Machine-learning estimates, not calculations

I4$_{1}$/a BaMoO$_{4}$(001) on a P4mm PbTiO$_{3}$(100) substrate
functional: ML-r2SCAN+rVV10
work of separation: 1.22 J m⁻²

Pm-3m YbHg(100) on Ia-3 Ho2O3(110)
functional: ML-r2SCAN+rVV10
remark: this method failed a lab check: work of separation
work of separation: 1.86 J m⁻²

Fm$\bar{3}$m TiC(100) on a P6/mmm AlB$_{2}$(10$\bar{1}$1) substrate
functional: ML-r2SCAN+rVV10
work of separation: 2.51 J m⁻²

Fm$\bar{3}$m Ag(110) on a Pnma BaBr$_{2}$(101) substrate
functional: ML-r2SCAN+rVV10
remark: this method failed a lab check: work of separation
work of separation: 0.46 J m⁻²

Pm-3m Ni3Si(100) on Fd-3m SrPd2(100)
functional: ML-r2SCAN+rVV10
work of separation: 3 J m⁻²

Pm$\bar{3}$n V$_{3}$Ge(111) on a Fm$\bar{3}$m NiSi$_{2}$(111) substrate
functional: ML-r2SCAN+rVV10
work of separation: 4.15 J m⁻²

R-3m PtCoO2(0001) on Fm-3m BaO(100)
functional: ML-r2SCAN+rVV10
remark: this method failed a lab check: work of separation
work of separation: 1.76 J m⁻²

R$\bar{3}$m CaCN$_{2}$(01$\bar{1}$2) on a P4$_{2}$/mnm TiO$_{2}$(110) substrate
functional: ML-r2SCAN+rVV10
work of separation: 0.74 J m⁻²

P$\bar{3}$1c Ti$_{3}$O(0001) on a Pm$\bar{3}$m ZrRu(110) substrate
functional: ML-r2SCAN+rVV10
work of separation: 4.33 J m⁻²

Fm$\bar{3}$m ThO$_{2}$(111) on an I4/mmm Sr$_{4}$P$_{2}$O(001) substrate
functional: ML-r2SCAN+rVV10
work of separation: 0.7 J m⁻²

I4$_{1}$/amd ThSiO$_{4}$(100) on a P6$_{3}$/mmc GaS(0001) substrate
functional: ML-r2SCAN+rVV10
work of separation: 0.37 J m⁻²

P6$_{3}$mc BeO(10$\bar{1}$0) on a P4/nmm CaHBr(001) substrate
functional: ML-r2SCAN+rVV10
work of separation: 0.26 J m⁻²